| compound | symmetry | method | shear modulus [GPa] |
|---|---|---|---|
| Mn2Pd5Al | P3121 | ML-DFT (r2SCAN) | 55 |
| CaAl$_{2}$C$_{2}$ | P-3, no. 147 | ML-r2SCAN+rVV10 | 110 |
| Ca6Mn5SnW3O24 | R3 | ML-r2SCAN+U | 66 |
| Li6SmAl3Si3Rh4 | Cm | ML-DFT (r2SCAN) | 53 |
| Al$_{35}$Ga$_{29}$RhAu$_{7}$ | P4/mmm, no. 123 | ML-DFT (r2SCAN) | 28 |
| Co$_{2}$CrOsO$_{6}$ | R-3, no. 148 | ML-r2SCAN+U | 92 |
| CaNbO$_{4}$ | I4$_{1}$/amd, no. 141 | ML-DFT (r2SCAN) | 23 |
| Sc$_{2}$TaWC$_{4}$ | I-4m2, no. 119 | ML-DFT (r2SCAN) | 202 |
| Sc$_{3}$S$_{4}$ | Cmmm, no. 65 | ML-DFT (r2SCAN) | 55 |
| Ca$_{2}$Bi$_{3}$ | Pnna, no. 52 | ML-r2SCAN+rVV10 | 18 |
| LiYbCu$_{2}$P$_{2}$ | P-3m1, no. 164 | ML-DFT (r2SCAN) | 55 |
| BeInGaSiP4 | I-4 | ML-DFT (r2SCAN) | 56 |